Calculated results with some random noise added

compound	space group	case	functional	remark	result
wurtzite GaN	-	Al on Ga's site next to Zn on Ga's site	approximate HSE06	-	binding energy (positive if they attract) (Al_Ga(0) + Zn_Ga(0) → Al_Ga–Zn_Ga(0)) 0.1 eV
monoclinic ZrO2	-	C atom occupying an O site next to Hf substituting for Zr	approximate HSE06	the host may rearrange around C_O(+4)	fixed-charge binding energy (q = +4) 0.22 eV
HfO2	Pca21	Sr_Hf-Y_Hf complex	approximate HSE06	-	binding energy at E_F = mid-gap -0.48 eV
InGaZnO4	P2/m	Mg on Zn's site next to N on O's site, an ordered alloy	approximate HSE06	Mg_Zn–N_O(+4) has rearranged away from the named sites; Mg_Zn–N_O(+4) may not be converged; N_O(+4) may not be converged	binding energy (positive if they attract) (Mg_Zn(0) + N_O(+4) → Mg_Zn–N_O(+4)) -0.78 eV